Q: What does ML-r2SCAN+rVV10 give for Sr$_{15}$Ce$_{10}$Hf$_{3}$Zr$_{2}$As$_{30}$ (C2)?
A: The E$_{f}$ is -1.43 eV atom⁻¹.

Task: estimate the ML-RPBE result for the (100) surface of La2GaGe (P21/m).
Answer: energy of hydrogen adsorption with the revised Perdew–Burke–Ernzerhof (RPBE) functional -0.40 eV

Task: estimate the ML-r2SCAN+rVV10 result for the (010) facet of MoNaPS (Pmn2$_{1}$).
Answer: γ$_{surf}$ 0.68 J m-2

Task: estimate the ML-DFT-r2SCAN result for MnIr$_{2}$Zn$_{8}$ (Immm).
Answer: compression modulus 131 GPa